Estimated by a model fitted to DFT

surrogate HSE06 predicts that the Be_In-Mo_In pair in bixbyite In2O3 (remark: shallow levels aren't counted) has a thermodynamic charge transition level (+2/+1) from the valence band of 2.06 eV. ML-estimated HSE06 gives a vacancy on the N site paired with an Al atom at an interstitial site in wurtzite AlN (remark: shallow levels aren't counted) a ε(+3/+2) referenced to the valence band edge of 2.09 eV. ML-predicted HSE06 predicts that one W atom in place of a host Sc atom and the F-on-O substitution on neighbouring sites in cubic Sc2O3 [Ia-3] (remark: shallow levels aren't counted) has a transition level above valence band (-1/-2) of 5.07 eV. estimated HSE06 predicts that a single As atom replacing C adjacent to Sb substituting for C in cubic diamond (C) (remark: shallow levels aren't counted) has a transition level for +1/0 relative to the VBM of 3.8 eV. ML-estimated HSE06 predicts that a complex of Ti at a Hf site and an extra, interstitial Cr atom in monoclinic HfO2 (remark: shallow levels aren't counted) has a ε(+3/+2) above the valence band maximum of 2.08 eV. ML-estimated HSE06 predicts that a single Re atom replacing Zr in the first coordination shell of W occupying one Hf site in HfZrO4 [Pc] (an ordered alloy) (remark: shallow levels aren't counted) has a location of ε(+4/+3) above the valence band edge of 2.47 eV. ML-estimated HSE06 gives the Ni_i defect immediately neighbouring Al occupying one Zr site in monoclinic ZrO2 (remark: shallow levels aren't counted) an energy of the +1/0 transition above the valence band top of 2.44 eV. ML-HSE06 gives one Pt atom in place of a host Si atom directly beside the Si monovacancy in zinc-blende SiGe (an ordered alloy) (remark: shallow levels aren't counted) a transition level for +1/0 relative to the VBM of 0.13 eV. ML-estimated HSE06 gives substitutional La on the Ge sublattice beside C at an O site in alpha-quartz GeO2 [P3121] (remark: shallow levels aren't counted) a position of the +1/0 level above the VBM of 3.43 eV. ML-HSE06 gives an extra, interstitial C atom paired with an extra, interstitial Cr atom in silicon (remark: shallow levels aren't counted) a location of ε(+1/0) above the valence band edge of 0.25 eV. surrogate HSE06 gives a Mn atom at an interstitial site beside a Zr_Al substitution in theta-Al2O3 [C2/m] (remark: shallow levels aren't counted) a transition level for +2/+1 relative to the VBM of 3.5 eV. ML-estimated HSE06 gives a rhenium atom occupying a tungsten site paired with an extra, interstitial sodium atom in 2H-WSe2 (remark: shallow levels aren't counted) a ε(+1/0) above the valence band maximum of 0.94 eV.